Compound; Space group; Theory; Result
hexagonal RuLaSi; P-6m2; ML-r²SCAN; r.m.s. Fermi speed 4.1 ×10⁵ m/s
Ba8YP2Pd7Pt9Au7; P3m1; ML-r²SCAN; intensity reflection coefficient at 633 nm 47 %